At the ML-r²SCAN level, a (210) slab of cubic LiHfNiAl (F-43m, #216) shows a valence band maximum below the vacuum level of 3.53 eV.
At the ML-r²SCAN level, a (010) slab of triclinic ordered ZnTe0.875Se0.125 (P1, #1) shows a valence band maximum below the vacuum level of 5.46 eV.